# A fitted model's guesses for known or invented materials (not first-principles results)

Al0.5625Ga0.4375P/Al0.6875Ga0.3125P on Al0.25Ga0.75P(110)
functional: ML-HSE06 + SOC
remark: this method failed a lab check
valence-band edge of Al$_{0.5625}$Ga$_{0.4375}$P above that of Al$_{0.6875}$Ga$_{0.3125}$P: 0.1 eV

InAs/Zn0.5Cd0.5Se0.25Te0.75 on GaAs0.1875Sb0.8125(001)
functional: ML-HSE06 + SOC
remark: this method failed a lab check
valence-band edge of InAs above that of Zn$_{0.5}$Cd$_{0.5}$Se$_{0.25}$Te$_{0.75}$: 0.1 eV